Estimated by a model fitted to DFT

Crystal  Theory  Remark  Result
Ca(001) on Ta2Si(101) (CuAl2 structure)  ML-predicted r2SCAN+rVV10  this method has passed no lab check, and failed one on pairs that react  interface separation energy 2 J/m^2
P63/mmc Hf(0001) on Pm-3n W(110)  ML-predicted r2SCAN+rVV10  -  work of separation per unit area 4.91 J/m^2
C2/m Hf$_{2}$Te(001)/P6$_{3}$/mmc Re(0001) stack  ML-predicted r2SCAN+rVV10  -  work of separation per unit area 2.45 J/m^2
Pnma SrSnO$_{3}$(010)/Pa$\bar{3}$ RuSe$_{2}$(100) stack  ML-predicted r2SCAN+rVV10  -  work of separation per unit area 1.36 J/m^2
P6$_{3}$/mmc TaS$_{2}$(0001)/Fd$\bar{3}$m LuRh$_{2}$(111) stack  ML-predicted r2SCAN+rVV10  -  work of separation per unit area 2.54 J/m^2
Fm$\bar{3}$m SrF$_{2}$(111)/R$\bar{3}$m RbSmS$_{2}$(0001) stack  ML-predicted r2SCAN+rVV10  -  work of separation per unit area 0.15 J/m^2
Pa-3 RuS2(100) on I4/mcm KN3(112)  ML-predicted r2SCAN+rVV10  -  work of separation per unit area 0.63 J/m^2
Fm-3m Ni(111) on I-4 Ni3P(100)  ML-predicted r2SCAN+rVV10  -  work of separation per unit area 3.83 J/m^2
Pnma HfSi(001)/P4/mmm NbIr(101) stack  ML-predicted r2SCAN+rVV10  -  work of separation per unit area 3.81 J/m^2
P4$_{2}$/n Zr$_{3}$Si(100)/Pm$\bar{3}$m VIr$_{3}$(100) stack  ML-predicted r2SCAN+rVV10  -  work of separation per unit area 5.17 J/m^2
RuB$_{2}$(110)/Zr(0001) interface  ML-predicted r2SCAN+rVV10  this method has passed no lab check, and failed one on pairs that react  interface separation energy 5.11 J/m^2
Cmcm CaTi$_{2}$O$_{4}$(001)/R$\bar{3}$m NiCl$_{2}$(0001) stack  ML-predicted r2SCAN+rVV10  this method failed a lab check: work of separation  work of separation per unit area 0.81 J/m^2
Pnnm PtGe$_{2}$(110)/Pm$\bar{3}$m LaCd(100) stack  ML-predicted r2SCAN+rVV10  -  work of separation per unit area 3.02 J/m^2
Fd-3m TiW(111) [bcc (111)] on Fd-3m LuIr2(111)  ML-predicted r2SCAN+rVV10  -  work of separation per unit area 4.96 J/m^2
I4/mmm VNi$_{3}$(001)/Fd$\bar{3}$m La$_{2}$Sn$_{2}$O$_{7}$(100) stack  ML-predicted r2SCAN+rVV10  this method failed a lab check: work of separation  work of separation per unit area 1.95 J/m^2
Pm$\bar{3}$m LaPd$_{3}$(111)/R$\bar{3}$m Ba$_{3}$As$_{2}$O$_{8}$(0001) stack  ML-predicted r2SCAN+rVV10  this method failed a lab check: work of separation  work of separation per unit area 1.19 J/m^2